Cs4Li3TaAs4 [I-42m], for T = 300 K by ML-r²SCAN+rVV10 -> lattice thermal conductivity κ_pure of isotopically pure material 1.0 W/(m K)
Fr2Ti3Tl4O9 [P2_1/m], for T = 300 K by ML-r2SCAN -> lattice thermal conductivity κ_pure of isotopically pure material 0.6 W/(m K)
NiW3(PO4)6 [P1], for T = 300 K by ML-r²SCAN+U -> lattice thermal conductivity κ_pure of isotopically pure material 1.5 W/(m K)
KSiSe3 [P-1], for T = 300 K by ML-r²SCAN+rVV10 -> lattice thermal conductivity κ_pure of isotopically pure material 0.7 W/(m K)
AlGa2Cu4RhSe8 [P63mc] by ML-r²SCAN+rVV10 -> lattice contribution to the thermal conductivity at 300 K (directional average, single isotope per element, r2SCAN + BTE) 6 W/(m K)
SrPb4Se5 [R-3m], for T = 300 K by ML-r²SCAN+rVV10 -> lattice thermal conductivity κ_pure of isotopically pure material 1.1 W/(m K)
Cs2S5 [Pnma], for T = 300 K by ML-r2SCAN -> lattice thermal conductivity κ_pure of isotopically pure material 0.4 W/(m K)
MnInPSe4 [I-4], for T = 300 K by ML-r2SCAN -> lattice thermal conductivity κ_pure of isotopically pure material 1.9 W/(m K)
Sr2RhF7 [P2_1/c], for T = 300 K by ML-r2SCAN -> lattice thermal conductivity κ_pure of isotopically pure material 1.2 W/(m K)
MnSeS [C2/m], for T = 300 K by ML-r²SCAN+rVV10 -> lattice thermal conductivity κ_pure of isotopically pure material 20 W/(m K)
BeSe [F-43m], temperature: 300 by ML-r2SCAN -> lattice contribution to the thermal conductivity at 300 K (directional average, single isotope per element, r2SCAN + BTE) 168 W/(m K)
CaMn(CO3)2 [P-3], for T = 300 K by ML-r²SCAN+U -> lattice thermal conductivity κ_pure of isotopically pure material 4 W/(m K)
CdBe2F6 [Pbcn], temperature: 300 by ML-r2SCAN -> lattice contribution to the thermal conductivity at 300 K (directional average, single isotope per element, r2SCAN + BTE) 2.0 W/(m K)
SrNdO2F [P2_1/m], for T = 300 K by ML-r2SCAN -> lattice thermal conductivity κ_pure of isotopically pure material 4 W/(m K)
ScAl7O12 [P2_1/c], for T = 300 K by ML-r2SCAN -> lattice thermal conductivity κ_pure of isotopically pure material 14 W/(m K)
CoGaAlO4 [P4_122], for T = 300 K by ML-r2SCAN -> lattice thermal conductivity κ_pure of isotopically pure material 24 W/(m K)
La2ZnS4 [P2_1/m] by ML-r²SCAN+rVV10 -> lattice contribution to the thermal conductivity at 300 K (directional average, single isotope per element, r2SCAN + BTE) 1.7 W/(m K)
InAgSnGeSe5 [R3], temperature: 300 by ML-r²SCAN+rVV10 -> lattice contribution to the thermal conductivity at 300 K (directional average, single isotope per element, r2SCAN + BTE) 0.6 W/(m K)
Pb3Os2MoO9 [P-3m1], for T = 300 K by ML-r²SCAN+U -> lattice thermal conductivity κ_pure of isotopically pure material 2.6 W/(m K)
Mg2BN2Cl [C2/c] by ML-r2SCAN -> lattice contribution to the thermal conductivity at 300 K (directional average, single isotope per element, r2SCAN + BTE) 5 W/(m K)
K3Bi2IO9 [I-4m2], temperature: 300 by ML-r2SCAN -> lattice contribution to the thermal conductivity at 300 K (directional average, single isotope per element, r2SCAN + BTE) 1.6 W/(m K)
Na3CeAc2S6 [C2/m], for T = 300 K by ML-r²SCAN+rVV10 -> lattice thermal conductivity κ_pure of isotopically pure material 2.2 W/(m K)
BaBe11As2P6 [C2/c], temperature: 300 by ML-r²SCAN+rVV10 -> lattice contribution to the thermal conductivity at 300 K (directional average, single isotope per element, r2SCAN + BTE) 7 W/(m K)
NaBe2AlS4 [I-4m2], temperature: 300 by ML-r2SCAN -> lattice contribution to the thermal conductivity at 300 K (directional average, single isotope per element, r2SCAN + BTE) 10 W/(m K)
BaCdAlF7 [P2/c], for T = 300 K by ML-r²SCAN+rVV10 -> lattice thermal conductivity κ_pure of isotopically pure material 1.5 W/(m K)
Li5Mn6O12 [P1] by ML-r²SCAN+rVV10 -> lattice contribution to the thermal conductivity at 300 K (directional average, single isotope per element, r2SCAN + BTE) 5 W/(m K)
BaGaIrO6 [P312], for T = 300 K by ML-r2SCAN -> lattice thermal conductivity κ_pure of isotopically pure material 3.0 W/(m K)
ordered InSi0.875Ge0.125AgTe4 [P1], for T = 300 K by ML-r²SCAN+rVV10 -> lattice thermal conductivity κ_pure of isotopically pure material 0.8 W/(m K)
ordered Al0.25Ga0.75Te [P2_1/m], temperature: 300 by ML-r²SCAN+rVV10 -> lattice contribution to the thermal conductivity at 300 K (directional average, single isotope per element, r2SCAN + BTE) 7 W/(m K)
MgCrBO4 [Pnma], for T = 300 K by ML-r²SCAN+U -> lattice thermal conductivity κ_pure of isotopically pure material 22 W/(m K)
Ba2Al2Cd3HgTe9 [Cm] by ML-r²SCAN+rVV10 -> lattice contribution to the thermal conductivity at 300 K (directional average, single isotope per element, r2SCAN + BTE) 0.4 W/(m K)
Cs2CuP [P4/n] by ML-r2SCAN -> lattice contribution to the thermal conductivity at 300 K (directional average, single isotope per element, r2SCAN + BTE) 0.6 W/(m K)